These calculated values have been blurred a little, so none is exact

approximate DFT-HSE06 run on Si-I, B at a substitutional site paired with Zn at a substitutional site (BSi–ZnSi) finished: (−/2−) charge transition level above the VBM = 1.35 eV
approximate DFT-HSE06 run on α-quartz SiO₂, substitutional Hf impurity at the Si site paired with Na in an interstitial position (Hf_Si–Naᵢ) (remark: the host may rearrange around Hf_Si–Na_i(-1)) finished: (+/−) charge transition level above the VBM = 6.25 eV
approximate DFT-HSE06 run on ordered Hf₀.₅Zr₀.₅O₂ (No. 7), substitutional Al impurity at the Hf site paired with a substitutional Mg impurity at the Hf site (AlHf–MgHf), chemically ordered alloy (remark: the host may rearrange around Al_Hf–Mg_Hf(+1); a lower state of Al_Hf–Mg_Hf(+1) may be missing; the host may rearrange around Al_Hf–Mg_Hf(0)) finished: (+/0) charge transition level above the VBM = 0.07 eV
approximate DFT-HSE06 run on α-Al₂O₃ (No. 167), substitutional Si impurity at the Al site paired with a vacancy on the O sublattice (SiAl–VO) (remark: Si_Al–v_O can rearrange into a lower defect) finished: (−/2−) charge transition level above the VBM = 6.62 eV
approximate DFT-HSE06 run on α-quartz GeO₂ (No. 152), substitutional N impurity at the O site paired with a substitutional Y impurity at the Ge site (NO–YGe) (remark: N_O–Y_Ge(+3) can rearrange into a lower defect; N_O–Y_Ge(+3) may not be converged; N_O–Y_Ge can rearrange into a lower defect; the host may rearrange around N_O–Y_Ge(+2); a lower state of N_O–Y_Ge(+3) may be missing) finished: (3+/2+) charge transition level above the VBM = 0.23 eV
approximate DFT-HSE06 run on β-Ga₂O₃, substitutional N impurity at the O site (NO) finished: (+/0) charge transition level above the VBM = 1.54 eV
approximate DFT-HSE06 run on polar orthorhombic HfO₂ (No. 29), substitutional N impurity at the O site paired with a substitutional Sr impurity at the Hf site (NO–SrHf) (remark: the host may rearrange around N_O–Sr_Hf(+5); N_O–Sr_Hf(+5) may not be converged; the host may rearrange around N_O–Sr_Hf(+3)) finished: (5+/3+) charge transition level above the VBM = 0.87 eV
approximate DFT-HSE06 run on anatase TiO₂, substitutional N impurity at the O site paired with H in an interstitial position (N_O–Hᵢ) (remark: N_O–H_i(+6) may not be converged) finished: (6+/0) charge transition level above the VBM = 2.01 eV